Estimates, from a fitted model

Columns: ML-estimated bandgap [electron volts]; ML-estimated enthalpy of formation from the elements [eV/atom]; ML-estimated Debye temperature [kelvins]
NaCr₀.₈Yb₀.₂S₂ [R-3m, no. 166] | 1.32, -1.30, 356
Zn₀.₈₃Hg₀.₁₇Se | 1.63, -0.74, 238
In₁.₉₆Tl₀.₀₄Se₃ | 1.77, -0.61, 179
LaNaO₇P₂ | 7.34, -3.00, 428
YbP₀.₀₃As₀.₉₇O₄ | 4.16, -2.62, 422
Bi₀.₀₀₂Pb₀.₉₉₉Se₀.₉₉₉O₀.₀₀₃ | 0.24, -0.50, 163
Cs3Sb1.2Bi0.8Cl9 | 2.81, -1.59, 150
Li₀.₉₇Tl₀.₀₃I | 5.40, -1.37, 188
Li₀.₂K₁.₈MnS₂ | 2.77, -1.34, 248
BaGa₂Sn₂GeSe₁₀ | 1.90, -0.78, 192
KTeAs [P2₁/c, no. 14] | 1.11, -0.61, 163
Na1.17Ca1.83CdSb2 | 0.93, -0.80, 238
BaBiTe₂.₈Se₀.₂ [P2₁2₁2₁, no. 19] | 0.34, -0.92, 160
Yb₂Si₀.₂₂Ge₁.₇₈O₇ | 4.05, -2.93, 463
Nd2Ru2W2O13 | 1.16, -2.35, 360
Nd3BiO6 | 3.07, -3.05, 321
YH₆W₀.₁₅S₁.₈₅NO₉ | 4.75, -1.52, 345
SrCaCr₂Te₈ | 0.18, -0.72, 179
In₀.₃Cr₀.₇BO₃ | 3.33, -2.46, 688
Sr₀.₆Ca₀.₄HI | 4.30, -1.32, 198
HoTl₅Zn₂O₁₁ | 2.17, -1.40, 280
Zn₀.₄₄In₁.₅₆O₃ | 3.14, -1.90, 417
Cu1.85Zn0.66Cd0.44SnTe0.082S4.018 | 1.39, -0.56, 285
HPb₂.₈₈Mg₀.₁₂BrO₃ | 3.12, -1.20, 156
BaCo₂S₃ | 0.63, -1.10, 280
CsPbI₂.₆Br₀.₄ | 1.90, -1.12, 107
HgSbO₄ | 2.55, -1.11, 315
Rb₃HoV₂S₈ | 1.72, -1.38, 195
Mg₉Ge₃N₂ | 0.82, -0.51, 516
Yb₆Hg₃Cr₄S₁₂Se₆ | 1.02, -1.31, 219
AgSc(SeO₃)₂ | 4.13, -1.59, 282
Cs₂SI₆ | 1.59, -0.74, 105